Output of a DFT surrogate (not calculations):

an ML model of the study of adsorption in HSE06 (starting from r²SCAN's structures) run on Ca2Pb5Sn3 [P4/mmm], (001)-oriented surface finished: E_ads(O) from HSE06 = 0.67 eV
ML-r2SCAN meta-GGA run on CaInGeN3 [Cc] finished: r2SCAN high-frequency relative permittivity = 5.55
ML-r²SCAN with HSE06 band edges run on ordered Ba1.2Sr0.8GeO4 [Fd-3m], antimony at the germanium position (Sb_Ge), in the growth that favours it most (remark: further charges may be stable) finished: ΔHf (EF = E_VBM + Eg/2) = 0.10 eV
ML-r²SCAN with HSE06's shift run on scandium lanthanum oxynitride glass (Sc0.86La0.14O0.75N0.5) (remark: a learned potential made the glass; this method failed a lab check) finished: estimated optical gap E_opt from Tauc extrapolation = 3.29 eV
ML-r2SCAN meta-GGA run on amorphous Te75W20Nb5 oxide (remark: a learned potential made the glass) finished: εs = 25.2
ML-r²SCAN+rVV10 run on S3Sn8 [R-3m], (01-15)-oriented surface finished: E_vac − EF = 4.25 eV
ML-DFT (PBEsol) run on Cs3Na3La2Mn4Cr12P16 [P-3m1] finished: estimated energy gap = 0.00 eV
ML-r2SCAN meta-GGA run on Na2MoO2F4 [C2/c] finished: modulus of elasticity in shear = 15.6 GPa